At the ML-r²SCAN level, SrAl2P2 (I-43d) shows a K of 64 GPa. At the ML-r2SCAN+U level, Ca₂InTeO₆ (P2₁/c) shows a specific heat at constant volume at 298 K of 0.491 J g⁻¹ K⁻¹. At the ML-r2SCAN+U level, Cs₂TlMoF₆ (Fm3̄m) shows an energy separation to the next conduction band of the same spin of 0.18 eV. At the ML-r2SCAN+rVV10 and r2SCAN level, Ge3S2O (P3m1) shows a highest polar longitudinal optical phonon frequency of 628 cm⁻¹. At the ML-r²SCAN level, W₂CuGa₃ (P6₃/mmc) shows a Young's modulus of 266 GPa. According to ML-r²SCAN, BaCa₆Ge₁₁Au₃ (I4̄m2) has a K of 57 GPa. According to ML-r²SCAN, Ba₂VPdB₆ (P2₁/c) has a K of 99 GPa. At the ML-r2SCAN+U level, ZnMn₄O₈ (R3̄m) shows an E(VB) − E(VB−1) in the spin channel of the valence-band maximum of 0.499 eV. According to ML-r²SCAN, YMg15Sn2PdSe8 (Fd-3m) has a lowest plasmon energy ħω_pl of 14.4 eV. At the ML-r²SCAN level, Mg₂Ag₄Ru (Immm) shows a ħω_p,min of 3.90 eV. According to ML-r2SCAN shifted to the HSE06 gap, RaV4SnGe4O21 (R3m) has a real part of the refractive index at 589 nm with the electric field perpendicular to c of 1.95. According to ML-r²SCAN, Ca2AuSi2 (P4/mbm) has a longitudinal sound velocity vL of 4.90 km/s. At the ML-r²SCAN level, PdBiSn4 (I4/mcm) shows an interband contribution to ε2 at 0.5 eV of 113. At the ML-r²SCAN level, Y₄BiZn₂Ni (R3̄m) shows a reflectance at 650 nm of 47.2 %. At the ML-r2SCAN+rVV10 with HSE06 band edges level, P4/nmm LiOH(001) on Pnma P2O5(100) shows a CBO (LiOH − P₂O₅) of 3.28 eV. At the ML-r²SCAN level, RhGaN₂ (Pna2₁) shows a maximum longitudinal piezoelectric voltage coefficient g33* of 26 mV m/N. According to ML-r2SCAN, against HSE06's band edges, Nᵢ in Y₂SiO₅ (C2/c) has a depth of the deepest CTL from the closest band edge of 2.88 eV. According to ML-r2SCAN+rVV10, Sc₂SiS (Cmcm) has a Poisson ratio (ν) of 0.227. At the ML-r2SCAN+rVV10 level, Os(0001)/V₂C(111) (remark: this method failed a lab check) shows a work of adhesion (limited to the metal's work of cohesion) of 4.45 J/m². According to ML-r2SCAN+rVV10 shifted to the HSE06 gap, K2ZnS2 (P2/m) has an estimated excess of the optical onset over the energy gap of 0.105 eV. At the ML-HSE06 level, Sb₃AsS₄Br₄(110) surface (P1) (from the bulk band edges) shows an E_vac − E_CBM of 4.29 eV. At the ML-r²SCAN level, ScAu₂Al₂Ga₂ (R3̄m) shows a C33 of 164 GPa. According to ML-r²SCAN, Sc₆PtAg (Pm3̄) has a 700–1350 nm absorption cross section per volume of a sphere in water in the small-particle limit of 4.91 μm²/μm³. According to ML-r2SCAN+rVV10, P-3m1 PtS2(0001) on P63/mmc FeS(0001) has a shortest interfacial contact distance of 2.36 Å.